Properties predicted by machine learning for known or invented materials (not simulated directly)

Task: estimate the ML-r²SCAN result for AuRu2Y3 [P4/mmm, tetragonal].
Answer: product of resistivity and mean free path 15.2 ×10⁻¹⁶ Ω m²

Q: What does ML-r²SCAN give for Pt2AlB2 [I4/mmm]?
A: The reflectance at 633 nm is 43.8 %.